Surrogate-model predictions

Calculations on migration of the Nb_C–V_C pair in 3C-SiC (q=-1) with ML-estimated HSE06 yield a migration barrier of 4.72 eV.